Estimates, from a fitted model

# ML-estimated energy of formation [eV/atom]
NdAl2Ni: -0.61
Lu2Pd17 intermetallic: -0.37
chromium indium fluoride (CrInF6): -2.87
PMo2: -0.45
MnPt2: -0.41
IrMn2H2O5: -1.42
C6O5: -0.35
Cu2Pb intermetallic: 0.09
sodium calcium nitride (NaCaN): -0.53
cesium sodium neodymium bromide (Cs2NaNdBr6): -2.17
magnesium copper oxide (Mg0.6Cu0.4O): -2.16
cesium technetium telluride (CsTcTe4): -0.44
NaN: -0.09
strontium telluride (SrTe2): -1.29
Ca2MgN2: -0.94
calcium gadolinium manganese phosphide (CaGd2Mn2P4): -1.24